According to ML-r2SCAN with hybrid band edges, the Si/a-Er₂Si₂O₇ interface (remark: a learned potential made the glass; this method failed a lab check; 4f levels left out) has a barrier height for electrons going from Si to Er₂Si₂O₇ of 2.12 eV.
At the ML-r2SCAN+rVV10 level, Hg2TeSe in Pna21 shows an estimated band-gap energy of 0.00 eV.
According to ML-r²SCAN, a neutral Ru vacancy in RuNbO4 in P-421m (Ru-rich) has an E_form of 1.19 eV.
At the ML-r²SCAN level, NiSi2 on AlGaN2(000-1) shows an interface energy of 1.14 J m⁻².
At the ML-r²SCAN level, ScBa₂Sb in I-4 shows a modulus of rigidity of 11.7 GPa.
According to ML-r²SCAN, an YSi/CdS(10-10) Schottky contact has an interface energy of -1.39 J m⁻².
At the ML-HSE06 + spin-orbit coupling level, a CdS₀.₈₁₂₅Se₀.₁₈₇₅/In₀.₄₃₇₅Ga₀.₅₆₂₅As heterostructure (substrate: GaAs(001)) (remark: this method failed a lab check) shows a barrier height for electrons going from CdS₀.₈₁₂₅Se₀.₁₈₇₅ to In₀.₄₃₇₅Ga₀.₅₆₂₅As of 0.22 eV.
At the ML-BEEF-vdW, on RPBE's structures level, the (110) Sr₃Zn₈Mo₆Se₁₆ surface in P2₁3 shows a BEEF-vdW hydrogen adsorption energy E_ads of -0.12 eV.